the CdTe/CdxMg1−xTe (x = 0.1875) heterojunction grown on CdTe(001) was studied in ML-HSE06 with spin–orbit coupling (remark: this method failed a lab check), where its barrier height for holes going from CdTe to Cd0.1875Mg0.8125Te equals 0.5 eV.